Estimates for ideal, clean interfaces

orthorhombic BaAg₂(112) deposited on C15 YPt₂(110)
functional: estimated r2SCAN+rVV10
W_sep: 2.27 J m-2

bcc Ta(100) deposited on cubic GaN(110)
functional: estimated r2SCAN+rVV10
remark: this method failed a lab check: work of separation
W_sep: 3.06 J m-2

P63/mmc Tm(10-10) on P4/mmm TaRu(101)
functional: estimated r2SCAN+rVV10
W_sep: 3.5 J m-2

tetragonal HfH₂(101) deposited on tetragonal NbPd₃(101)
functional: estimated r2SCAN+rVV10
W_sep: 2.96 J m-2

tetragonal PdHg(111) deposited on hexagonal VP(101̄0)
functional: estimated r2SCAN+rVV10
W_sep: 2.11 J m-2

fluorite CaF₂(110) deposited on rhombohedral KErS₂(0001)
functional: estimated r2SCAN+rVV10
W_sep: 0.25 J m-2

CsCl-type NdHg(110) deposited on cubic SrTiO₃(110)
functional: estimated r2SCAN+rVV10
remark: this method failed a lab check: work of separation
W_sep: 1.97 J m-2

ZnF₂(110) (rutile type)–CuPd(110) interface
functional: estimated r2SCAN+rVV10
remark: this method failed a lab check: a work of adhesion's change between two substrates
W_sep: 0.75 J m-2